{"compound": "CaMnMoO(PO4)2", "space_group": "Pnma, #62", "method": "ML-r2SCAN+U", "distance to the next conduction band of its spin [eV]": 0.00}